These calculated values have been blurred a little, so none is exact

We ran approximate HSE06 on the complex formed by an interstitial hydrogen atom and a nitrogen dopant on an oxygen site in m-ZrO2 and found that its binding energy (positive if they attract) (N_O(-1) + H_i(-1) → N_O–H_i(-2)) is -0.56 eV.

When Hf on In's site next to interstitial O in InGaZnO4 (P2/m) (an ordered alloy) is calculated with approximate HSE06, the binding energy (positive if they attract) (Hf_In(+1) + O_i(+1) → Hf_In–O_i(+2)) is 0.26 eV.

We ran approximate HSE06 on vacancy-mediated iron diffusion on the yttrium sublattice in Y2O3 (Ia-3, #206) (bixbyite, q = -3, unpaired electrons: 5) and found that its migration barrier (in all three dimensions) is 2.47 eV.

We ran approximate HSE06 on N on S's site next to Nb on Mo's site in 2H-MoS2 (P63/mmc) and found that its binding energy (positive if they attract) (N_S(-1) + Nb_Mo(-1) → N_S–Nb_Mo(-2)) is -0.54 eV.

When the complex formed by an interstitial fluorine atom and a carbon dopant on a silicon site in alpha-quartz SiO2 is calculated with approximate HSE06 (remark: C_Si–F_i(0) can rearrange into a lower defect; C_Si–F_i can rearrange into a lower defect; F_i can rearrange into a lower defect), the binding energy (positive if they attract) (between neutral defects) is 0.6 eV.

When Ru migration by the interstitial mechanism in Si2N2O (Cmc21) (orthorhombic, charge +1, unpaired electrons: 3) is calculated with approximate HSE06, the migration barrier (along [0 0 1]) is 0.87 eV.

We ran approximate HSE06 on the complex formed by a sodium dopant on a zinc site and a fluorine dopant on an oxygen site in wurtzite ZnO (P63mc, #186) (remark: a level of Na_Zn may be missing) and found that its binding energy (positive if they attract) (F_O(+1) + Na_Zn(-1) → F_O–Na_Zn(0)) is 1.29 eV.

We ran approximate r2SCAN on vacancy-mediated nitrogen diffusion on the silicon sublattice in Si (Fd-3m, #227) (diamond-cubic, q = 0, unpaired electrons: 1) (remark: The program warned of excitonic_instability at the lowest form or on the highest hop, so an electronic state may not be the lowest) and found that its migration barrier (in all three dimensions) is 3.18 eV.

When Mg on Hf's site next to Ta on Hf's site in HfO2 (Pca21) is calculated with approximate HSE06, the binding energy (positive if they attract) (Mg_Hf(-2) + Ta_Hf(+1) → Mg_Hf–Ta_Hf(-1)) is 0.66 eV.

When the complex formed by a manganese dopant on a gallium site and a beryllium dopant on a gallium site in wurtzite GaN (P63mc, #186) is calculated with approximate HSE06, the transition level above valence band (0/-1) is 1.7 eV.

We ran approximate HSE06 on Ge on Al's site next to La on Al's site in α-Al2O3 (R-3c) (remark: some electrons of Ge_Al–La_Al(-3) may be the host's own; some electrons of Ge_Al(-3) may be the host's own) and found that its binding energy (positive if they attract) (Ge_Al(-3) + La_Al(0) → Ge_Al–La_Al(-3)) is 1.04 eV.

When the complex formed by an interstitial hydrogen atom and a missing silicon atom in ZrSiO4 (I41/amd, #141) is calculated with approximate HSE06 (remark: the host may rearrange around v_Si–H_i(+1); the host may rearrange around v_Si–H_i(0)), the transition level above valence band (+1/0) is 2.17 eV.

When the complex formed by a hafnium dopant on a lanthanum site and a fluorine dopant on an oxygen site in A-La2O3 is calculated with approximate HSE06, the binding energy (positive if they attract) (F_O(-1) + Hf_La(-1) → F_O–Hf_La(-2)) is 0.57 eV.

We ran approximate HSE06 on the complex formed by a tantalum dopant on a hafnium site and a strontium dopant on a hafnium site in ordered Hf0.5Zr0.5O2 (Pc, #7) (an ordered alloy) and found that its binding energy (positive if they attract) (Sr_Hf(-2) + Ta_Hf(+1) → Sr_Hf–Ta_Hf(-1)) is 0.27 eV.

We ran approximate HSE06 on the complex formed by a missing nitrogen atom and a beryllium dopant on a boron site in hexagonal BN and found that its transition level below conduction band (+2/0) is 5.09 eV.

When the complex formed by the fluorine self-interstitial and a missing calcium atom in fluorite CaF2 is calculated with approximate HSE06 (remark: the host may rearrange around v_Ca–F_i(+2); the host may rearrange around v_Ca(+1); a lower state of v_Ca(+1) may be missing; the host may rearrange around F_i(+1)), the binding energy (positive if they attract) (v_Ca(+1) + F_i(+1) → v_Ca–F_i(+2)) is 0.62 eV.

We ran approximate HSE06 on the complex formed by an interstitial hydrogen atom and a missing oxygen atom in rutile GeO2 (P42/mnm, #136) (remark: the atom fills the vacancy) and found that its binding energy (positive if they attract) (between neutral defects) is 0.82 eV.

When the complex formed by a missing nitrogen atom and a zinc dopant on an aluminum site in 2H-AlN is calculated with approximate HSE06, the transition level above valence band (0/-1) is 5.16 eV.

We ran approximate HSE06 on Br(i) migration in SiC (P63mc, #186) (4H, q = -1) and found that its migration barrier (within the (0 0 1) plane) is 1.38 eV.

We ran approximate HSE06 on the complex formed by an interstitial hydrogen atom and an indium dopant on a gallium site in β-Ga2O3 (C2/m, #12) and found that its binding energy (positive if they attract) (Fermi level at the host's own trapped hole's level) is 0.35 eV.

When the complex formed by an interstitial oxygen atom and an oxygen dopant on a nitrogen site in beta-Si3N4 (P63/m, #176) is calculated with approximate HSE06, the binding energy (positive if they attract) (O_N(+1) + O_i(-1) → O_N–O_i(0)) is 2.02 eV.

When Ga on Sn's site next to Na on Sn's site in alpha-SnO (P4/nmm) is calculated with approximate HSE06, the binding energy (positive if they attract) (between neutral defects) is 0.33 eV.

When an oxygen–indium divacancy in cubic In2O3 is calculated with approximate HSE06 (remark: the host may rearrange around v_In–v_O(+3); the host may rearrange around v_In–v_O(+2)), the transition level above valence band (+3/+2) is 0.63 eV.

We ran approximate HSE06 on the complex formed by a phosphorus dopant on a silicon site and a nitrogen dopant on an oxygen site in HfSiO4 (I41/amd, #141) and found that its transition level above valence band (+2/+1) is 0.85 eV.